AlIn2Sb3S9 (R3m) (at 300 K) was studied in ML-r²SCAN+rVV10, where its isotope-pure lattice thermal conductivity (LTC) equals 1.1 W/m·K. orthorhombic In6SbAsSe3S3 (Pmm2) was studied in ML-r²SCAN+rVV10, where its κ_L (avg., isotopically pure, 300 K, r2SCAN-BTE) equals 3.2 W/m·K. Within ML-r²SCAN+rVV10, rhombohedral Li5In9Sb8P8 (R3) (at T = 300 K) is found to have an isotope-pure lattice thermal conductivity (LTC) of 2.5 W/m·K. Within ML-DFT (r2SCAN), orthorhombic Rb3AuSi4 (Pbca) (at T = 300 K) is found to have an isotope-pure lattice thermal conductivity (LTC) of 0.5 W/m·K.